Neural-network predictions for possibly hypothetical materials (not simulated directly).

| Crystal | Functional | Interface energy [J/m^2] |
|---|---|---|
| Pd<sub>5</sub>B<sub>2</sub> deposited on 3C-SiC(110) | ML-DFT (r2SCAN) | 1.68 |
| CuS<sub>2</sub> deposited on c-BN(110) | ML-DFT (r2SCAN) | 3.02 |
| HfSi2 on InAs(001) | ML-DFT (r2SCAN) | 0.08 |
| MgAu deposited on InGaP<sub>2</sub>(110) | ML-DFT (r2SCAN) | 0.57 |
| YAs deposited on InAlP<sub>2</sub>(110) | ML-DFT (r2SCAN) | 0.38 |
| Gd deposited on AlGaN<sub>2</sub>(10-10) | ML-DFT (r2SCAN) | -2.09 |
| VSi<sub>2</sub> deposited on AlGaN<sub>2</sub>(10-10) | ML-DFT (r2SCAN) | 2.07 |
| MnPt<sub>3</sub> deposited on SiGe(001) | ML-DFT (r2SCAN) | -0.79 |